Q: What does ML-r2SCAN give for LiCu$_2$Au$_2$F$_{13}$ (Pnma)?
A: The effective hole mass is 8.6 mₑ.